Q: What does ML-r2SCAN+rVV10 give for Sr3CdGa8Te8S8 [I222]?
A: The electron effective mass m* is 0.38 m₀.